Estimates, from a fitted model

The ML-estimated indentation hardness of YAgMo<sub>8</sub>Pd<sub>4</sub>W<sub>2</sub> is on the order of 6.0 GPa.